crystal & symmetry & system & method & remark & result \\
\hline
CaZn3O4 & Cm & lithium-for-calcium substitution (Li_Ca), growth conditions most conducive to defect formation & ML-r²SCAN with HSE06 band edges & further charges may be stable & ΔH_f (E_F = E_VBM + E_g/2) 0.00 eV \\
MoSi2 (110)/single-layer Sb2Te3 & - & - & ML-r²SCAN+rVV10 with HSE06 band edges & this method failed a lab check & E_c − E_F at the interface -0.24 eV \\
amorphous Si0.46B0.34P0.2O1.93 & - & - & ML-r²SCAN+rVV10 & a learned potential made the glass & Young's modulus of elasticity 47.9 GPa \\
In3AlO6 & R-3 & Sm on In's site, in the growth that favours it most & ML-r²SCAN with HSE06 band edges & further charges may be stable & ΔH_f (E_F = E_VBM + E_g/2) 0.86 eV \\
interface of Ga0.5In0.5P with Ga0.625Al0.375P (substrate: GaAs(001)) & - & - & ML-HSE06+SOC & this method failed a lab check & band offset CBM(Al0.375Ga0.625P) − CBM(In0.5Ga0.5P) -0.22 eV \\
K (110) on PbWO4 (101) (scheelite structure) & - & - & ML-r²SCAN+rVV10 with HSE06 band edges & - & E_c − E_F at the interface 0.59 eV \\
Ta & Im-3m & dilute Sb solute & ML-r2SCAN & - & solution enthalpy referenced to the pure solute element -0.46 eV \\
Rb2Sr2Be3F12 & P213 & - & ML-r2SCAN & - & electronic dielectric permittivity ε_el (r2SCAN meta-GGA) 1.98 \\
Th2Ag6Ge3Se8S6 & P-1 & - & ML-r2SCAN & without LO-TO splitting & top zone-centre optical mode 384 1/cm \\
amorphous Al61Si39 oxynitride with 19% N & - & - & ML-r²SCAN with HSE06's shift & a learned potential made the glass; this method failed a lab check & estimated E_Tauc 5.50 eV \\
GaGe6 & Cmmm & - & ML-r2SCAN & - & estimated electronic band gap 0.00 eV \\
amorphous Si57Ta43 oxide & - & - & ML-r2SCAN & a learned potential made the glass & estimated band gap (tail states included) 4.04 eV \\
interface of InAs with In0.25Ga0.75As0.1875Sb0.8125 (substrate: GaSb(001)) & - & - & ML-HSE06+SOC & this method failed a lab check & band offset VBM(InAs) − VBM(In0.25Ga0.75As0.1875Sb0.8125) -0.53 eV \\
amorphous Si0.06As0.09Sb0.28Se0.57 & - & - & an ML model of a learned potential & - & mass per unit volume 4.68 g/cm³ \\
Fr4Mg3CdF12 & R-3m & - & ML-r2SCAN & - & electron effective mass m* 0.48 m₀ \\
amorphous In0.27Fe0.14Te0.51Se0.08 & - & - & ML-r²SCAN with HSE06's shift & a learned potential made the glass; this method failed a lab check & estimated E_Tauc 0.97 eV \\
double-layer LiNH3I & - & - & ML-r²SCAN+rVV10 & this method failed a lab check & W_sep 0.272 J/m2 \\
amorphous Fe0.57Al0.21Cr0.06B0.16 & - & - & ML-r2SCAN & a learned potential made the glass; the modulus is about 15% above a fully relaxed glass's & Young's modulus of elasticity 154 GPa \\
Ga3AsPO8 & P-4 & - & ML-r²SCAN+U and HSE06 & - & static dielectric constant 7.2 \\
amorphous Si60Sb8Te26S6 & - & - & ML-r²SCAN+rVV10 & a learned potential made the glass & density (d) 3.77 g/cm³ \\
ZrRuP2 & C2/m & - & ML-PBEsol+SOC & - & resistivity ρ at 300 K 57 uOhm cm \\
TlNbSe2 & P-6m2 & - & ML-r²SCAN+rVV10 & - & estimated electronic band gap 0.00 eV \\
Ca (111) on W-terminated WC (0001) (tungsten carbide structure) & - & - & ML-r²SCAN+rVV10 & this method failed a lab check & ideal work of separation 2.19 J/m2 \\
ThAl2 & P63/mmc & Th_Al + Al_Th antisite pair, charge: 0 & ML-r2SCAN & - & defect formation energy E_form of a closely spaced antisite pair 2.69 eV \\